Estimated by a model fitted to DFT

compound & functional & remark & work of separation per unit area [J m⁻²] \\
\hline
Fm-3m LaTe(100) on Im-3m Ta(100) & ML-predicted r2SCAN+rVV10 & - & 2.12 \\
Pm-3m HfRu(111) on P6/mmm ScB2(10-11) & ML-predicted r2SCAN+rVV10 & - & 3.73 \\
NbTe4(110) (P4/mcc) grown on LaN(100) (Fm-3m) & ML-predicted r2SCAN+rVV10 & this method failed a lab check: work of separation & 0.78 \\
Ni3Si(110) (Pm-3m) grown on Ba4Ta2O9(10-10) (P6_3/m) & ML-predicted r2SCAN+rVV10 & this method failed a lab check: work of separation & 0.84 \\
Cu2O(110) (Pn-3m) grown on PdP2O6(010) (Pmna) & ML-predicted r2SCAN+rVV10 & - & 1.12 \\
Pt2Si(112) (I4/mmm) grown on Li3Sb(110) (Fm-3m) & ML-predicted r2SCAN+rVV10 & this method failed a lab check: work of separation & 1.85 \\
C2/m TaAs2(20-1) on P42/mnm MoO2(001) & ML-predicted r2SCAN+rVV10 & - & 1.68 \\
YSi2(10-10) (P6/mmm) grown on LaTe(100) (Fm-3m) & ML-predicted r2SCAN+rVV10 & - & 1.29 \\